Every entry in this file is a machine-learned estimate of what the listed functional would return, not a calculated or measured result. Some random noise has been added.

Estimated r2SCAN bulk-to-interface segregation energy for N on the Si sublattice at an interface site in the Ga/Si(110) stack (remark: an idealized interface): -2.3 eV.
What does estimated r2SCAN give for the relaxed interfacial work of separation of a layer of Cd(0001) on a substrate of FeSi-type RhSi(001) with 3.7 atoms/nm² of N sandwiched between them (remark: not checked against measurements)? about 0.8 J/m2.
We consider Au(001) deposited over 9.3 atoms/nm² of Mn on delafossite-type PtCoO2(01-12) (remark: not checked against measurements), for which the estimated r2SCAN relaxed work of separation is 1.9 J/m².
Within estimated r2SCAN, the segregation energy per dopant atom for an interface between Zn (hcp) and Si(111) containing Pd at an interstitial site (remark: an idealized interface) comes to -2.0 eV.
